Sc2CoCu3Al4 intermetallic (space group #115); ML-r2SCAN; interband contribution to ε_2 at 1.5 eV 19.0
magnesium mercury zinc selenide Mg2HgZnSe4 (space group #121), Zn-site Al (Al(Zn)), growth conditions most conducive to defect formation; ML-r2SCAN+rVV10 with HSE06 band edges (remark: further charges may be stable); E_form at the VBM (q = 0) 0.78 eV
MgZrAgSn intermetallic (space group #47); ML-r2SCAN; imaginary part of the dielectric function at 633 nm 16.6
Ca2FSb (space group #14); ML-r2SCAN+rVV10; Poisson's ratio 0.263
BiGaAsO6 (space group P-31c); ML-r2SCAN; minimum unscreened plasma energy over polarizations 2.50 eV
CrMn2Pd intermetallic (space group #123); ML-r2SCAN; reflectance (λ = 633 nm) 49.6 %
ZrPd2Zn intermetallic (space group #59); ML-r2SCAN; interband contribution to ε_2 at 1.5 eV 21.0
La2CoGaO6 (space group P21/c); ML-r2SCAN+U; lattice vibrational free energy at 50 K 61.2 meV per atom